| formula | method | remark | result |
|---|---|---|---|
| Si20.4Sc6.7Ta6.3O66.6 glass | ML-r2SCAN meta-GGA | a learned potential made the glass | estimated gap with tail states 4.1 eV |
| Sr33La8.7Si4.1O54.2 glass | ML-HSE06 hybrid DFT | a learned potential made the glass | estimated gap with tail states 4.1 eV |
| amorphous Ge14As5O77Te4 | ML-HSE06 hybrid DFT | a learned potential made the glass | estimated gap without tail states 4.2 eV |
| SiAsSe glass (atomic ratio Si:As:Se = 11:35:54) | ML-r²SCAN+D3 | a learned potential made the glass | estimated gap without tail states 1.8 eV |
| Te27.9Y6.5O65.6 glass | ML-r2SCAN meta-GGA | a learned potential made the glass | estimated gap with tail states 2.5 eV |
| amorphous Si68Ti25Ta7 oxide | ML-HSE06 hybrid DFT | a learned potential made the glass | estimated gap with tail states 4.9 eV |
| amorphous Al54Si35La11 oxynitride with 8% N | ML-r2SCAN meta-GGA | a learned potential made the glass | estimated gap with tail states 3.7 eV |
| La17.4Si16.3Ti2.5O63.8 glass | ML-r2SCAN meta-GGA | a learned potential made the glass | estimated gap with tail states 3.9 eV |